Predictions of a model fitted to DFT for materials that may not exist (not simulated directly):

We ran ML-r2SCAN+rVV10 on K2Li2ZnP2 in R-3m and found that its distance to the next conduction band is 1.5 eV. We ran ML-r2SCAN+rVV10 on ordered Na0.5Li0.5AuCl4 in #9 and found that its distance to the next conduction band is 0.0 eV. When Nb3TiO6 in #148 is calculated with ML-r2SCAN+U, the distance to the next conduction band is 0.1 eV. We ran ML-r2SCAN+rVV10 on C13H9ClF2Br2O in Cc and found that its distance to the next conduction band is 0.0 eV. When Zr2NiBiSbRu in #156 is calculated with ML-r2SCAN, the distance to the next conduction band is 0.4 eV. We ran ML-r2SCAN+rVV10 on ordered Ba0.75Ca0.25I2 in #139 and found that its distance to the next conduction band is 0.1 eV. We ran ML-r2SCAN on Zr3Li14Rb2O14 in #71 and found that its distance to the next conduction band is 0.2 eV. We ran ML-r2SCAN+rVV10 on C14H28N2O8 in #2 and found that its distance to the next conduction band is 0.1 eV. When Se24H23NO5S in #1 is calculated with ML-r2SCAN+rVV10, the distance to the next conduction band is 0.2 eV. We ran ML-r2SCAN+rVV10 on (H3O)4AgHfF12 in P-1 and found that its distance to the next conduction band is 3.8 eV. When ordered Ge0.75Sn0.25Cl2 in #139 is calculated with ML-r2SCAN+rVV10, the distance to the next conduction band is 0.1 eV. We ran ML-r2SCAN+rVV10 on Rb4SnS4 in P-43n and found that its distance to the next conduction band is 0.5 eV.